Surrogate-model predictions for real and hypothetical materials (not first-principles results)

When HfSnSb in P4/nmm is calculated with ML-r2SCAN meta-GGA, the spectral width of the indefinite-permittivity range is 0.000 eV. When V4InGe4C2 in P21212 is calculated with ML-r2SCAN meta-GGA, the spectral width of the indefinite-permittivity range is 0.000 eV. When Sc3AlAg2PdRh in I-4m2 is calculated with ML-r2SCAN meta-GGA, the spectral width of the indefinite-permittivity range is 0.000 eV. We ran ML-r2SCAN meta-GGA on CoNi3Mo8Ir24 in C2/m and found that its spectral width of the indefinite-permittivity range is 0.000 eV. When Hf4Pa2Si3C3 in C2/c is calculated with ML-r2SCAN meta-GGA, the spectral width of the indefinite-permittivity range is 0.000 eV. When LaPt3AuAs in P6/mmm is calculated with ML-r2SCAN meta-GGA, the spectral width of the indefinite-permittivity range is 0.000 eV. When Sr2Co2In in Cmmm is calculated with ML-r2SCAN meta-GGA, the spectral width of the indefinite-permittivity range is 0.000 eV. We ran ML-r2SCAN meta-GGA on Hf5Si3 in I4/mcm and found that its spectral width of the indefinite-permittivity range is 0.000 eV.